Estimated by a model fitted to DFT

{"compound": "diamond cubic Si", "space_group": "Fd-3m", "system": "interstitial Ni paired with one Mo atom in place of a host Si atom at nearest-neighbour distance", "method": "estimated HSE06", "remark": "shallow levels aren't counted", "thermodynamic +1/0 level above the valence band [eV]": 0.79}
{"compound": "rhombohedral LaAlO3", "system": "Na on Al's site next to interstitial Mn", "method": "surrogate HSE06", "remark": "shallow levels aren't counted", "thermodynamic +1/0 level above the valence band [eV]": 2.22}